crystal & space group & system & theory & remark & ΔM_tot per vacancy [Bohr magnetons] \\
\hline
Nd2AlVO6 & P21/c & neutral O vacancy & ML-r²SCAN & 4f moments left out & 0.01 \\